Values estimated by a neural network for materials that may not exist (not simulated directly)

film of hexagonal Ti$_{2}$AlN(0001) on tetragonal CuPN$_{2}$(110) by ML-r²SCAN+rVV10 with HSE06 band edges (remark: this method failed a lab check) => E$_{c}$ − E$_{F}$ at the interface 1.77 eV
Fm-3m Pd(100) on Cmcm Gd3NbO7(010) by ML-r²SCAN+rVV10 with HSE06 band edges (remark: this method failed a lab check; 4f levels left out) => E$_{c}$ − E$_{F}$ at the interface 2.30 eV
film of orthorhombic Y$_{3}$Ge$_{4}$(001) on cubic Sc$_{2}$O$_{3}$(110) by ML-r²SCAN+rVV10 with HSE06 band edges (remark: this method failed a lab check) => E$_{c}$ − E$_{F}$ at the interface 1.39 eV
P63/mmc RhTe(10-10) on Fddd RuGa2(001) by ML-r²SCAN+rVV10 with HSE06 band edges (remark: this method failed a lab check) => E$_{c}$ − E$_{F}$ at the interface 0.86 eV